Surrogate-model predictions

β-gallium oxide, Fe_Ga-Cᵢ complex
functional: ML-predicted DFT-HSE06
remark: shallow levels aren't counted
transition level above valence band (+2/+1): 2.1 eV